ML-r2SCAN predicts that the V_N^0 defect in Ca4Rh2N (I41/amd) (N-rich) has a formation enthalpy of 2.5 eV.
ML-r2SCAN gives a crystalline Cd/a-ZrO2 stack (remark: a learned potential made the glass; this method failed a lab check) an effective work function of 3.9 eV.
ML-r2SCAN predicts that LaBe2SiGeP9 (P2/m) has a r2SCAN-BTE orientationally averaged lattice thermal conductivity at 300 K in the isotopically pure limit of 8 W/m·K.
ML-HSE06 predicts that Ni3TeO6 (trinickel tellurate) (Pmn21) has an optical permittivity ε_opt of 4.3.